Estimates, from a fitted model

For each compound: ML-estimated linear thermal expansion coefficient [10⁻⁶/K]; ML-estimated volume per atom [Å³ per atom]; ML-estimated thermal conductivity κ [W/(m K)]; ML-estimated melting point [kelvins]; ML-estimated modulus of compression [GPa]
Br2CoO6: 29.4, 14.7, 2.5, 583, 23.9
MnTi6GeC4: 9.5, 12.1, 13, 2365, 180
Pr0.9519Eu0.0501Cu0.003HO2: 11.5, 12.4, 1.9, 1451, 90
Mn0.388Zn0.582Mg0.02Ca0.01SiO3: 7.4, 11.3, 3.3, 1439, 117
ZnGeO3: 8.2, 10.1, 7.2, 1595, 195
AuYTeO6: 6.4, 13.1, 4.9, 1535, 135
Mg2.82Co0.18P2O8: 8.3, 11.5, 3.9, 1585, 95
Hg2ZnAs2: 15.1, 23, 1.2, 705, 51
HfPt3O8: 4.0, 11.2, 18, 1830, 257
Hf0.93Se1.95O0.05: 12.6, 25, 4.9, 1676, 36.6
Li0.59Mg0.41: 38.5, 22, 67, 582, 20.5
Ti2MgC: 8.7, 14.9, 33, 1890, 112
FeY2Ca2H12: 15.5, 9.9, 2.8, 1207, 60
LiZr2O4: 11.9, 11.8, 5.3, 2049, 136
Ti3Gd2O9: 8.7, 11.9, 2.0, 2017, 177
Pd3Sn2Ce: 14.5, 20, 10, 1510, 104
Rh1.81Co0.19O3: 7.3, 10.5, 12, 1626, 233
Yb0.2Er0.8: 16.4, 35, 4.8, 1356, 29.8
Zr0.85Hf0.15W2O8: -9.0, 17.4, 3.9, 1751, 85
RbSrBr3 (Pnma): 35.8, 37, 0.72, 943, 17.0
Hf3O12Y4: 8.4, 13.0, 2.7, 2741, 168
SnHfO4: 3.6, 11.8, 13, 2413, 208
Ni2Ge2N6O13: 17.7, 13.0, 2.5, 681, 33.7